Approximate values from a learned model for known or invented materials (not first-principles results)

Formula	Symmetry	System	Theory	γ_surf [J m-2]
GaMnSn	Pnma, #62	(1 0 2) face	ML-r2SCAN meta-GGA	0.8
Be3Mn	R-3m, #166	(11-26) face	ML-r2SCAN meta-GGA	2.6
S2SmTl	R-3m, #166	(11-23) face	ML-r2SCAN meta-GGA	0.4
N4Nb9O2	P-3c1, #165	(11-23) face	ML-r2SCAN meta-GGA	2.3